Learned estimates of DFT results for real and hypothetical materials (not first-principles results):

With ML-r2SCAN meta-GGA, we obtain for Y3Cu4Al2 (Amm2) an α<sub>s</sub> (opaque sample) of 40.2 %.
Calculations on tetragonal O<sub>4</sub>RhZn (P4/mmm, no. 123) with ML-r2SCAN meta-GGA yield an α<sub>s</sub> (opaque sample) of 54.5 %.